We used a machine-learned model to estimate what the named method would give for every value below; these are not calculations or measurements. Some random noise has been added.

Turning to the vanadium interstitial attached to a vacant site bordered by one Bi in substitutional positions in germanium (remark: all defects neutral), the ML-estimated HSE06 interstitial trapping energy amounts to about 2.4 eV.
At the ML-estimated HSE06 level, the capture energy (drop in energy on adding one neutral interstitial to the neutral cluster) for a monovacancy with three Al substituted in its first shell in Si after capturing Ni at an interstitial site is about 1.9 eV.
With the ML-estimated HSE06 functional, the attachment energy (one extra neutral interstitial joining a neutral cluster, positive if bound) for the W_i defect added to the vacancy-dopant cluster Bi2V in Ge (Fd-3m) works out to 1.75 eV.
Within the ML-estimated HSE06 approximation, the pair binding energy for the nearest-neighbour pair of the O-on-Ge substitution and one H atom in place of a host Ge atom in Ge (remark: all defects neutral) takes the value about 2.0 eV.
The neutral-pair binding energy that ML-estimated HSE06 assigns to an interstitial F atom as a nearest neighbour of substitutional F in silicon is 3.0 eV.
Next is a single C interstitial as a nearest neighbour of Fe at an interstitial site in silicon (remark: all defects neutral), where ML-estimated HSE06 puts the defect-defect binding energy at 1.3 eV.
The total complex binding energy (summed formation energies of the neutral constituents minus that of the neutral cluster) that ML-estimated HSE06 assigns to a single Se2Si2V defect in germanium is about 4.2 eV.
Result for one La atom in place of a host Ge atom and Co at an interstitial site side by side in Ge, ML-estimated HSE06 level, defect-pair binding energy (all species neutral, positive for attraction): 2.3 eV.
Within the ML-estimated HSE06 approximation, the attachment energy (one extra neutral interstitial joining a neutral cluster, positive if bound) for a single Cl interstitial bound to a vacant site bordered by three S in substitutional positions in Ge (Fd-3m) takes the value 3.5 eV.
The ML-estimated HSE06 attachment energy (one extra neutral interstitial joining a neutral cluster, positive if bound) for vanadium at an interstitial site attached to a cluster of three Bi substituted next to a vacancy in Ge is 1.6 eV.
At the ML-estimated HSE06 level, the neutral-interstitial binding energy for the vacancy-centred B3V cluster in Si (Fd-3m) after capturing Fe at an interstitial site is 2.9 eV.
Using ML-estimated HSE06, we find that the neutral-interstitial binding energy for the defect in Si made by adding an interstitial C atom to a complex of one vacancy and four In on adjoining lattice sites is about 1.8 eV.
For a system consisting of the vacancy-dopant cluster In4V in Ge, the ML-estimated HSE06 total binding energy (neutral cluster relative to all its separate neutral parts, positive if bound) is 3.63 eV.
At the ML-estimated HSE06 level, the pair binding energy for the 1NN complex of Cr at an interstitial site with the Li_Si substitutional defect in SiGe, ordered as zinc blende (the real alloy is random) (remark: all defects neutral) is about 2.20 eV.
The ML-estimated HSE06 functional places the total binding energy (energy released on assembling the neutral cluster from isolated neutral defects) for a cluster of one Zn and one Mg substituted next to a vacancy in Si (Fd-3m) at about 4.1 eV.
Evaluating the defect-defect binding energy for the Ag interstitial and Bi at a site normally held by Si on neighbouring sites in SiGe (F-43m) (remark: all defects neutral) with ML-estimated HSE06 gives about -0.3 eV.
